Values estimated by a neural network for materials that may not exist (not simulated directly):

When Al18H13N5 in #2 is calculated with ML-r2SCAN+SOC, the valence-band spin-splitting coefficient α is 0.0000 eV Å.

We ran ML-r2SCAN+rVV10 on Ba3AlSe4Cl in #62 and found that its E is 54 GPa.

We ran ML-r2SCAN+rVV10 on a film of tetragonal iron trigallide (101) on M'-GdTaO4(11-1) and found that its shortest film–substrate distance is 1.93 Å.

We ran ML-DFT-r2SCAN on Mg2MnRuO6 in R3 and found that its cohesive energy is 5.12 eV per atom.

When Tl2GeF6 in #225 is calculated with ML-DFT-HSE06, the optical refractive index is 1.606.

We ran ML-r2SCAN+rVV10 on CoPd2In2 in P4/nmm and found that its Im ε_inter at ħω = 1.5 eV is 17.4.

We ran ML-DD-r2SCANH with spin-orbit coupling on RbAg3Te2 in #12 and found that its Eg^dir − Eg (DD-r2SCANH) is 0.015 eV.

When Zr3Co3Ga in Cmcm is calculated with ML-DFT-r2SCAN, the Im ε_inter at ħω = 3 eV is 16.2.